crystal, symmetry, system, functional, remark, result
trigonal NaCoIO6, "P-3, No. 147", -, ML-r2SCAN meta-GGA, -, electronic permittivity by r2SCAN 4.53
Rh3Se8/AlN(10-10) interface, -, -, ML-r²SCAN with HSE06 band edges, this method failed a lab check, electron barrier 3.05 eV
Ca4LaMoO8, C2/m, -, ML-r²SCAN+U, -, hole mass 10.6 m_e
cubic MgY, "Pm-3m, No. 221", (110) surface, ML-r²SCAN+rVV10, -, surface energy 1.09 J/m²
CuAu(101) bonded to CeO2(110), -, -, ML-r²SCAN+rVV10 with HSE06 band edges, -, electron barrier 1.07 eV
tetragonal Na4MoSe5, "I4, No. 79", "Se vacancy migration, ion charge: -2, path: the easiest", ML-r²SCAN on a learned potential's paths, -, migration barrier 0.76 eV
melt-quenched amorphous Si0.94Ti0.06O1.31N0.46, -, -, an ML model of a learned potential, -, density 2.52 g/cm³
rhombohedral Zr3Nb3Mo2O, "R-3m, No. 166", (11-23) surface, "ML-BEEF-vdW, on RPBE's structures", -, adsorption energy of CO by BEEF-vdW -2.96 eV
BaSr2In2Se6, I4mm, -, ML-HSE06 hybrid DFT, -, predicted band gap 1.63 eV
trigonal Sr3As2, "P-3m1, No. 164", -, ML-r²SCANh, -, static dielectric constant 16.6
CuAu(101) bonded to CaSnO3(001), -, -, ML-r²SCAN+rVV10 with HSE06 band edges, -, electron barrier 1.07 eV
amorphous Ti85Ba15, -, -, ML-r2SCAN meta-GGA, a learned potential made the glass, formation energy 0.24 eV/atom
orthorhombic K8RbNbSi6As10, "Pmn2_1, No. 31", -, ML-r2SCAN meta-GGA, -, hole mass 4.4 m_e
crystalline Ir3W–Al2O3 interface, -, -, ML-r2SCAN meta-GGA, a learned potential made the glass, unrelaxed work of separation 1.97 J/m²
melt-quenched amorphous 85.1TiO2-14.9In2O3 (mol%), -, -, ML-r²SCAN+rVV10, a learned potential made the glass, Young's modulus 120 GPa
Cr(110) on LaGaO3(120) (orthorhombic perovskite structure), -, -, ML-r²SCAN+rVV10 with HSE06 band edges, -, electron barrier 1.78 eV
tetragonal Zn16Ag5Mo2Rh, "I4/mmm, No. 139", (103) surface, ML-r2SCAN meta-GGA, -, adsorption energy of H2O by r2SCAN -0.58 eV
orthorhombic KH2PO3, "Pna2_1, No. 33", -, ML-r2SCAN meta-GGA, without LO-TO splitting, highest zone-center phonon 2901 cm⁻¹
crystalline Pd3Ir on amorphous HfO2, -, -, ML-r2SCAN meta-GGA, a learned potential made the glass, unrelaxed work of separation 1.27 J/m²
trigonal Ti2O(0001)/tetragonal CuAu(001) interface, -, -, ML-r²SCAN+rVV10, this method failed a lab check, work of separation 4.58 J/m²
triclinic Pr2SnO4(CN2), "P-1, No. 2", -, ML-r2SCAN meta-GGA, -, mean lattice thermal conductivity with one isotope of each element at 300 K by the Boltzmann equation in r2SCAN 2.23 W/(m K)
Sn(100) bonded to ZnAl2O4(001), -, -, ML-r²SCAN+rVV10 with HSE06 band edges, -, electron barrier 2.49 eV
cubic Ta3Al2C, "P4_132, No. 213", -, ML-r2SCAN meta-GGA, -, phonon-limited resistivity at 300 K 73 μΩ cm
tetragonal Li4Si2Ni8Ru3Pb4, "P-4, No. 81", -, "ML-r²SCAN, quasi-harmonic to first order", -, mean linear thermal expansion at 300 K by r2SCAN 13.4 10⁻⁶/K